Estimated by a model fitted to DFT

cubic NaCl(100)/orthorhombic BaTiO3(010) interface by estimated r²SCAN+rVV10 -> interface separation energy 0.53 J m-2
C15 YRh2(100)/sulvanite-type Cu3VSe4(100) interface by estimated r²SCAN+rVV10 (remark: this method failed a lab check: work of separation) -> interface separation energy 1.9 J m-2
orthorhombic Ag3Sn(100)/tetragonal CaMoO4(101) interface by estimated r²SCAN+rVV10 (remark: this method failed a lab check: work of separation) -> interface separation energy 0.52 J m-2
cubic LaZn(111)/hexagonal MgB2(10-11) interface by estimated r²SCAN+rVV10 -> interface separation energy 2.56 J m-2